SnN<sub>2</sub>H<sub>4</sub>F<sub>2</sub> (C2/m)
functional: ML-r2SCAN+rVV10
E<sub>form</sub>: -1.1 eV per atom

a-Hf–Sb–Se–S (16 at.% Hf, 23 at.% Sb, 13 at.% Se and 48 at.% S)
functional: ML-r2SCAN+rVV10
remark: a learned potential made the glass
elastic modulus: 30 GPa

Mg<sub>3</sub>W/amorphous Al<sub>2</sub>O<sub>3</sub> stack
functional: ML-r²SCAN
remark: a learned potential made the glass
W<sub>sep</sub> (unrelaxed): 1.7 J/m²

In<sub>17</sub>Mg<sub>10</sub>La<sub>2</sub>Ca<sub>2</sub> (Im-3m)
functional: ML-r²SCAN
rigidity modulus: 22 GPa

Os<sub>3</sub>NiY<sub>2</sub> (P6<sub>3</sub>/mmc)
functional: ML-r²SCAN
B<sub>0</sub>: 199 GPa

CaMg<sub>12</sub>Ag<sub>2</sub>SbAu (R3)
functional: ML-r²SCAN
B<sub>0</sub>: 48 GPa

LiBr(110) grown on Rb<sub>2</sub>Se(110)
functional: ML-r2SCAN+rVV10 with HSE06 band edges
band offset VBM(film) − VBM(substrate): -2.0 eV

Fr4ZnP2 (R-3m), interstitial Fr, in the growth that favours it most
functional: ML-r2SCAN+rVV10 with HSE06 band edges
remark: further charges may be stable
defect formation energy E^f for a mid-gap Fermi level: 0.1 eV

Mn<sub>4</sub>Sr<sub>7</sub>O<sub>12</sub> (P2<sub>1</sub>/c), (011)-oriented surface, from the bulk band edges
functional: ML-r2SCAN+U
valence band maximum below the vacuum level: 3.4 eV

SrGeO<sub>2</sub> (Pbcm)
functional: ML-HSE
predicted band-gap energy: 3.5 eV

CaIn<sub>4</sub>Cu<sub>6</sub>SiNi (P4<sub>2</sub>/nnm)
functional: ML-r2SCAN, from the Fermi surface
average plasma frequency: 5.4 eV

amorphous Ge<sub>0.9</sub>B<sub>0.1</sub>O<sub>1.95</sub>/GaN insulator-semiconductor interface
functional: ML-r2SCAN with hybrid band edges
remark: a learned potential made the glass; this method failed a lab check
band offset CBM(insulator) − CBM(semiconductor): 1.2 eV

Sr2PbSnTe4 (R-3m), (11-20) surface, from the bulk band edges
functional: ML-r²SCAN
valence band maximum below the vacuum level: 4.4 eV

Li2CdSnTe4 (Pmn21)
functional: ML-r²SCAN
ion-clamped dielectric constant: 6.6

Ta/α-Ga<sub>2</sub>O<sub>3</sub>(0001) stack
functional: ML-r²SCAN
interface energy per unit area: -1.9 J/m²

interface of Ga<sub>0.4375</sub>In<sub>0.5625</sub>P with In<sub>0.25</sub>Ga<sub>0.75</sub>As<sub>0.0625</sub>P<sub>0.9375</sub>, coherently strained to (110)-oriented GaAs
functional: ML-HSE06 + SOC
remark: this method failed a lab check
band offset CBM(second layer) − CBM(first layer): 0.1 eV